A fitted model's guesses for real and hypothetical materials.

At the ML-r2SCAN+rVV10 level, Lu2CuCoO6 in P-1 shows a ferromagnetic stabilization energy relative to the lowest competing magnetic order of -28 meV per magnetic atom.
At the ML-r2SCAN shifted to the HSE06 gap level, BaO₄RbTa in I4mm shows a Δn(λ → ∞) of 0.045.
According to ML-r²SCAN, Ag₂Al₉Y₃ in Immm has an isochoric specific heat capacity (298 K) of 0.438 J/g·K.
At the ML-r²SCAN level, AlAs₃Au₁₆Mn₈Sn₄ in R3̄m shows a transport spin polarization of 25 %.